the orthorhombic Zn$_{2}$SnO$_{4}$(001) [spinel (100)]/trigonal BaMg$_{2}$Sb$_{2}$(10-11) heterojunction was studied in ML-r2SCAN+rVV10 with HSE06 band edges, where its valence band lineup (Zn$_{2}$SnO$_{4}$ measured from BaMg$_{2}$Sb$_{2}$) equals -2.80 eV.
the orthorhombic Bi$_{2}$MoO$_{6}$(120)/V$_{2}$O$_{5}$(110) [C2/c] heterojunction, fit 2 was studied in ML-r2SCAN+rVV10 with HSE06 band edges, where its valence band lineup (Bi$_{2}$MoO$_{6}$ measured from V$_{2}$O$_{5}$) equals 0.48 eV.
Fm-3m Mg2Sn(111) on Fm-3m PbTe(100) was studied in ML-r2SCAN+rVV10 with HSE06 band edges, where its valence band lineup (Mg$_{2}$Sn measured from PbTe) equals 1.05 eV.
Cmc21 Si2N2O(110) on P4/nmm CaHBr(001) was studied in ML-r2SCAN+rVV10 with HSE06 band edges, where its valence band lineup (Si$_{2}$N$_{2}$O measured from CaHBr) equals 0.39 eV.
the cubic SnTe(110)/trigonal SrMg$_{2}$N$_{2}$(0001) heterojunction was studied in ML-r2SCAN+rVV10 with HSE06 band edges, where its valence band lineup (SnTe measured from SrMg$_{2}$N$_{2}$) equals 0.86 eV.
I-42d CaGeN2(001) on P4/nmm LaSF(001) was studied in ML-r2SCAN+rVV10 with HSE06 band edges, where its valence band lineup (CaGeN$_{2}$ measured from LaSF) equals 0.72 eV.
Within ML-r2SCAN+rVV10 with HSE06 band edges, the monoclinic As$_{2}$Te$_{3}$(100)/rhombohedral CrI$_{3}$(0001) heterojunction is found to have a valence band lineup (As$_{2}$Te$_{3}$ measured from CrI$_{3}$) of 0.93 eV.
Within ML-r2SCAN+rVV10 with HSE06 band edges, Pm-3m Ca3SnO(100) on P42/m PdS(001) is found to have a valence band lineup (Ca$_{3}$SnO measured from PdS) of 1.52 eV.
Within ML-r2SCAN+rVV10 with HSE06 band edges, the cubic MgS(100)/tetragonal NiSi$_{3}$P$_{4}$(100) heterojunction is found to have a valence band lineup (MgS measured from NiSi$_{3}$P$_{4}$) of -1.03 eV.
the tetragonal ZrO$_{2}$(100)/cubic TiNiSn(100) heterojunction was studied in ML-r2SCAN+rVV10 with HSE06 band edges, where its valence band lineup (ZrO$_{2}$ measured from TiNiSn) equals -3.75 eV.
P-3m1 La2O3(0001) on R-3m KLaS2(0001) was studied in ML-r2SCAN+rVV10 with HSE06 band edges, where its valence band lineup (La$_{2}$O$_{3}$ measured from KLaS$_{2}$) equals -2.54 eV.
Within ML-r2SCAN+rVV10 with HSE06 band edges, the cubic MgAl$_{2}$O$_{4}$(100)/tetragonal Cu$_{2}$ZnSnS$_{4}$(100) heterojunction is found to have a valence band lineup (MgAl$_{2}$O$_{4}$ measured from Cu$_{2}$ZnSnS$_{4}$) of -3.49 eV.
Within ML-r2SCAN+rVV10 with HSE06 band edges, P-3m1 CaMg2N2(0001) on F-43m AlAs(100) is found to have a valence band lineup (CaMg$_{2}$N$_{2}$ measured from AlAs) of -0.40 eV.
the trigonal BaMg$_{2}$P$_{2}$(10-11)/rhombohedral TeO$_{3}$(01-12) heterojunction was studied in ML-r2SCAN+rVV10 with HSE06 band edges, where its valence band lineup (BaMg$_{2}$P$_{2}$ measured from TeO$_{3}$) equals 2.57 eV.
the monoclinic Cu$_{2}$SiS$_{3}$(010)/SiC(110) [F-43m] heterojunction was studied in ML-r2SCAN+rVV10 with HSE06 band edges, where its valence band lineup (Cu$_{2}$SiS$_{3}$ measured from SiC) equals 0.90 eV.
Pna21 CdP2(100) on F-43m ErNiSb(100) was studied in ML-r2SCAN+rVV10 with HSE06 band edges (remark: 4f levels left out), where its valence band lineup (CdP$_{2}$ measured from ErNiSb) equals -1.04 eV.
Within ML-r2SCAN+rVV10 with HSE06 band edges, the hexagonal MoSe$_{2}$(0001)/monoclinic HgCdO$_{2}$(100) heterojunction is found to have a valence band lineup (MoSe$_{2}$ measured from HgCdO$_{2}$) of 0.86 eV.
the cubic YNiSb(100)/tetragonal SnO$_{2}$(110) heterojunction was studied in ML-r2SCAN+rVV10 with HSE06 band edges, where its valence band lineup (YNiSb measured from SnO$_{2}$) equals 3.46 eV.
Within ML-r2SCAN+rVV10 with HSE06 band edges, the tetragonal Ba$_{4}$Sb$_{2}$O(101)/rhombohedral Al$_{2}$O$_{3}$(01-12) heterojunction is found to have a valence band lineup (Ba$_{4}$Sb$_{2}$O measured from Al$_{2}$O$_{3}$) of 4.09 eV.
the cubic CaF$_{2}$(110)/hexagonal CdS(0001)A heterojunction was studied in ML-r2SCAN+rVV10 with HSE06 band edges, where its valence band lineup (CaF$_{2}$ measured from CdS) equals -3.59 eV.
Within ML-r2SCAN+rVV10 with HSE06 band edges, P4/nmm SrTiN2(001) on F-43m GaN(110) is found to have a valence band lineup (SrTiN$_{2}$ measured from GaN) of 0.40 eV.
the rhombohedral LaAlO$_{3}$(10-14)/trigonal Te(10-10) heterojunction was studied in ML-r2SCAN+rVV10 with HSE06 band edges, where its valence band lineup (LaAlO$_{3}$ measured from Te) equals -2.75 eV.
the tetragonal Sr$_{4}$P$_{2}$O(001)/monoclinic Sr$_{2}$B$_{2}$O$_{5}$(101) heterojunction, fit 3 was studied in ML-r2SCAN+rVV10 with HSE06 band edges, where its valence band lineup (Sr$_{4}$P$_{2}$O measured from Sr$_{2}$B$_{2}$O$_{5}$) equals 3.63 eV.
Within ML-r2SCAN+rVV10 with HSE06 band edges, the orthorhombic ScAlN$_{2}$(110) [wurtzite (10-10)]/tetragonal MgF$_{2}$(101) heterojunction is found to have a valence band lineup (ScAlN$_{2}$ measured from MgF$_{2}$) of 4.67 eV.